ML-r2SCAN+rVV10 with HSE06 band edges gives P63mc ZnO(11-20) on P63/mmc AgCoO2(0001) an E_v(ZnO) - E_v(AgCoO₂) of -1.09 eV.
ML-r2SCAN+rVV10 with HSE06 band edges predicts that BaSnO₃ (100) [Pm3̄m]/BaSe₃ (001) [P4̄2₁m], lattice match 2 has an E_v(BaSnO₃) - E_v(BaSe₃) of -0.53 eV.